Machine-learning estimates, not calculations

quartz (silica) in P3221, Be incorporated on the Si sublattice next to C incorporated on the Si sublattice; ML-predicted HSE06 (remark: shallow levels aren't counted); (+/0) CTL above the VBM: 0.98 eV
baddeleyite (zirconia), La incorporated on the Zr sublattice next to an interstitial Cu atom; estimated HSE06 (remark: shallow levels aren't counted); (2+/+) CTL above the VBM: 0.74 eV
monoclinic hafnium oxide in P21/c, Al incorporated on the Hf sublattice next to Be incorporated on the Hf sublattice; ML-estimated HSE06; binding energy of the complex (positive if bound) for Fermi level at the conduction band minimum: -0.03 eV
wurtzite AlN in P63mc, Nb on Al's site next to interstitial Fe; ML-HSE06 (remark: shallow levels aren't counted); (4+/3+) CTL above the VBM: 0.41 eV
rocksalt magnesium oxide, Fe incorporated on the Mg sublattice next to an interstitial Na atom; surrogate HSE06 (remark: shallow levels aren't counted); (2+/+) CTL above the VBM: 2.87 eV
BN in F-43m, Y on B's site next to interstitial C; surrogate HSE06 (remark: shallow levels aren't counted); (+/0) CTL above the VBM: 2.41 eV
alpha-Al2O3 in R-3c, Li on Al's site next to a vacancy of O; estimated HSE06 (remark: shallow levels aren't counted); (-/2-) CTL above the VBM: 5.27 eV
zinc-blende InP in F-43m, Be on In's site next to In on P's site; surrogate HSE06; binding energy of the complex (positive if bound) for Fermi level at the conduction band minimum: 0.12 eV